Machine-learning estimates, not calculations

| Crystal | Functional | Remark | Work of separation [J/m²] |
|---|---|---|---|
| tetragonal Bi₂OS₂(001) covered by cubic NbRh₃(110) | ML-r²SCAN+rVV10 | this method failed a lab check: work of separation | 2.37 |
| Ir(001)/N-ended Ti₃AlN(111) (antiperovskite structure) stack | ML-r²SCAN+rVV10 | this method has passed no lab check, and failed one on pairs that react | 5.06 |